A fitted model's guesses (not calculations)

Li₂Si₂O₅ (No. 44), (100) surface plane | ML-r²SCAN | E_vac − E_VBM: 6.5 eV
MnIr7 (Fm-3m), (331) surface | ML-r2SCAN+rVV10 | vacuum work function: 5.0 eV
Ga₃ZnCo₄ (No. 123) | ML-r²SCAN | shear modulus: 95 GPa
Nb₅Cr (No. 65), (110) surface plane | ML-r²SCAN | vacuum work function: 3.9 eV
W₃Ta₅N₈ (No. 166) | ML-r²SCAN | mean linear CTE at 300 K: 6 ppm/°C
PbMnErGdO₇ (No. 227), for T = 300 K | ML-r2SCAN+U | lattice thermal conductivity without isotope scattering: 3 W/m·K
Fm-3m Li2O(111) on R-3m RbLaO2(0001) | ML-r2SCAN+rVV10 with HSE06 band edges | valence band offset ΔE_v (positive if lower in RbLaO₂): -2.9 eV
a-AlO₁.₀₉N₀.₂₇/3C-SiC | ML-r2SCAN with hybrid band edges (remark: a learned potential made the glass; this method failed a lab check) | conduction band discontinuity (Al₁O₁.₀₉N₀.₂₇ minus 3C-SiC): 2.2 eV